Surrogate-model predictions

Calculations on a defect pair of a B dopant on a C site and a Mn dopant on a Si site in 4H-silicon carbide with surrogate HSE06 yield an association energy (isolated defects minus complex) for B$_{C}^{+1}$ + Mn$_{Si}^{+1}$ ⇌ (B$_{C}$-Mn$_{Si}$)$^{+2}$ of 1.03 eV.
Calculations on a defect pair of an As dopant on an O site and a missing O atom in hafnia (Pca2$_1$) with surrogate HSE06 yield an association energy (isolated defects minus complex) for As$_{O}^{-1}$ + V$_{O}^{-2}$ ⇌ (As$_{O}$-V$_{O}$)$^{-3}$ of 0.65 eV.
Calculations on a defect pair of a Ga dopant on an O site and a N dopant on an O site in corundum (aluminum oxide) with ML-HSE06 yield an association energy (isolated defects minus complex) for Ga$_{O}^{+3}$ + N$_{O}^{+1}$ ⇌ (Ga$_{O}$-N$_{O}$)$^{+4}$ of 3.05 eV.
With ML-predicted HSE06, we obtain for Si on Al's site next to Si on N's site in wurtzite AlN (P63mc) an association energy (isolated defects minus complex) for Fermi level at the conduction band minimum of 1.33 eV.
With ML-estimated HSE06, we obtain for interstitial F next to interstitial Li in diamond cubic Si (Fd-3m) an association energy (isolated defects minus complex) for F$_{i}^{-1}$ + Li$_{i}^{+1}$ ⇌ (F$_{i}$-Li$_{i}$)$^{0}$ of 0.89 eV.
Calculations on a defect pair of a Mg dopant on a Ga site and an interstitial Mn atom in hexagonal gallium(III) nitride with ML-predicted HSE06 yield an association energy (isolated defects minus complex) for Mg$_{Ga}^{-1}$ + Mn$_{i}^{+1}$ ⇌ (Mg$_{Ga}$-Mn$_{i}$)$^{0}$ of 0.92 eV.
With ML-estimated HSE06, we obtain for a defect pair of a N dopant on an O site and an interstitial Be atom in cassiterite (stannic oxide) an association energy (isolated defects minus complex) for N$_{O}^{+4}$ + Be$_{i}^{+2}$ ⇌ (N$_{O}$-Be$_{i}$)$^{+6}$ of -2.1 eV.
With ML-estimated HSE06, we obtain for a defect pair of a N dopant on an O site and an O interstitial in low quartz (silicon dioxide) an association energy (isolated defects minus complex) for N$_{O}^{-1}$ + O$_{i}^{-2}$ ⇌ (N$_{O}$-O$_{i}$)$^{-3}$ of -1.53 eV.